Estimates for ideal, clean interfaces

Within ML-r2SCAN+rVV10, cubic RuAl (110)/phase III KNO3 (11-20) (remark: this method failed a lab check: work of separation) is found to have an ideal work of separation (W_sep) of 0.9 J m⁻². Within ML-r2SCAN+rVV10, hexagonal WC (10-10)/tetragonal Nb3B2 (100) is found to have an ideal work of separation (W_sep) of 5.3 J m⁻². Within ML-r2SCAN+rVV10, a film of V (110) on NbSi2 (11−21) (remark: this method has passed no lab check, and failed one on pairs that react) is found to have a separation work of 4.7 J m⁻². Within ML-r2SCAN+rVV10, hexagonal MgB2 (0001)/AlB2-type YSi2 (10-11) is found to have an ideal work of separation (W_sep) of 3.1 J m⁻². R-3m Cs2O(0001) on R-3c RhF3(0001) was studied in ML-r2SCAN+rVV10, where its ideal work of separation (W_sep) equals 1.4 J m⁻². orthorhombic LaScO3 (100)/cubic PbTiO3 (100) was studied in ML-r2SCAN+rVV10, where its ideal work of separation (W_sep) equals 1.6 J m⁻². orthorhombic Pd2B (010)/rhombohedral HgIn (11-20) was studied in ML-r2SCAN+rVV10, where its ideal work of separation (W_sep) equals 2.3 J m⁻². Within ML-r2SCAN+rVV10, Cmcm ZrSi2(021) on Fm-3m Au(100) is found to have an ideal work of separation (W_sep) of 2.7 J m⁻².